Q: What does ML-r²SCAN+rVV10 give for the In (101)/GeO2 (100) (rutile type) interface (remark: this method failed a lab check)?
A: The work of separation is 0.50 J/m².

Task: estimate the ML-r²SCAN+rVV10 result for the Ru (0001)/TiO2 (101) (rutile type) interface (remark: this method failed a lab check).
Answer: work of separation 1.78 J/m²

Q: What does ML-r²SCAN+rVV10 give for the Nb (110)/CuAl2-structured Ta2Si (101) interface (remark: this method failed a lab check)?
A: The work of separation is 4.51 J/m².

Task: estimate the ML-r²SCAN+rVV10 result for the Li (110)/Si3N4 (0001) (β-silicon nitride type) interface (remark: this method failed a lab check).
Answer: work of separation 2.11 J/m²

Task: estimate the ML-r²SCAN+rVV10 result for Fe(110) on HfSi2(111) (C49 structure) (remark: this method failed a lab check).
Answer: work of separation 3.68 J/m²

Q: What does ML-r²SCAN+rVV10 give for the Rh (001)/ZrO2 (101) (tetragonal zirconia type) interface (remark: this method failed a lab check)?
A: The work of separation is 1.71 J/m².

Task: estimate the ML-r²SCAN+rVV10 result for CoAl(110) on BaF2(111) (fluorite structure) (remark: this method failed a lab check).
Answer: work of separation 0.53 J/m²

Q: What does ML-r²SCAN+rVV10 give for Na(110) on Si-ended La2SiO5(010) (X1 oxyorthosilicate structure) (remark: this method failed a lab check)?
A: The work of separation is 0.55 J/m².

Q: What does ML-r²SCAN+rVV10 give for the Al (001)/Pb-terminated tetragonal perovskite-structured PbTiO3 (100) interface (remark: this method failed a lab check)?
A: The work of separation is 0.72 J/m².

Task: estimate the ML-r²SCAN+rVV10 result for W(110) on KTaO3(110) (cubic perovskite structure) (remark: this method failed a lab check).
Answer: work of separation 1.71 J/m²

Q: What does ML-r²SCAN+rVV10 give for the Al (001)/B-terminated aluminium diboride-structured ScB2 (11−21) interface (remark: this method failed a lab check)?
A: The work of separation is 2.97 J/m².

Q: What does ML-r²SCAN+rVV10 give for the Au (111)/anti-rutile-structured Ti2N (111) interface (remark: this method failed a lab check)?
A: The work of separation is 2.73 J/m².

Q: What does ML-r²SCAN+rVV10 give for the Ag (111)/Ti-terminated Mn5Si3-structured Ti5Si3 (0001) interface (remark: this method failed a lab check)?
A: The work of separation is 2.32 J/m².

Task: estimate the ML-r²SCAN+rVV10 result for the TiN (001)/HfO2 (110) (polar orthorhombic hafnia type) interface (remark: this method failed a lab check).
Answer: work of separation 1.57 J/m²

Task: estimate the ML-r²SCAN+rVV10 result for Pt3Sn(111) on OsB2(110) (ruthenium diboride structure) (remark: this method failed a lab check).
Answer: work of separation 3.31 J/m²

Task: estimate the ML-r²SCAN+rVV10 result for Pd(111) on SrHfO3(001) (orthorhombic perovskite structure) (remark: this method failed a lab check).
Answer: work of separation 1.41 J/m²